Task: estimate the ML-DFT (r2SCAN) result for orthorhombic GaRhPtAu (#47).
Answer: ΔE$_f$ -0.32 eV/atom

Q: What does ML-r2SCAN+rVV10 give for BaHgSe (P4/nmm)?
A: The ΔE$_f$ is -1.43 eV/atom.

Q: What does ML-DFT (r2SCAN) give for tetragonal WNi$_6$Al (#123)?
A: The ΔE$_f$ is -0.22 eV/atom.

Task: estimate the ML-DFT (r2SCAN) result for IrV15Si8O56 (R3).
Answer: ΔE$_f$ -2.51 eV/atom

Q: What does ML-r2SCANh give for orthorhombic NaSr$_2$AsF$_{10}$ (#63)?
A: The ΔE$_f$ is -3.22 eV/atom.

Q: What does ML-DFT (r2SCAN) give for tetragonal BaPbTi$_2$O$_6$ (#107)?
A: The ΔE$_f$ is -2.98 eV/atom.

Task: estimate the ML-HSE06+D3 result for orthorhombic RbAuPaTe$_3$ (#63).
Answer: ΔE$_f$ -0.98 eV/atom

Q: What does ML-hybrid DFT (HSE06) give for triclinic Y$_{17}$Zr$_6$VO$_{36}$ (#1)?
A: The ΔE$_f$ is -3.54 eV/atom.